Surrogate-model predictions

crystal, theory, remark, work of separation (WoS) [J/m²]
C2/m CoGe(110) on P-6m2 MoC(10-11), ML-estimated r²SCAN+rVV10, -, 3.5
P-6m2 InSe(0001) on P-3m1 MgI2(0001), ML-estimated r²SCAN+rVV10, -, 0.2
Pm-3m Fe4N(110) on Pnma GdGaO3(100), ML-estimated r²SCAN+rVV10, this method failed a lab check: work of separation, 2.3
Pm-3m SrHg(110) on P6/mmm YSi2(10-11), ML-estimated r²SCAN+rVV10, -, 1.4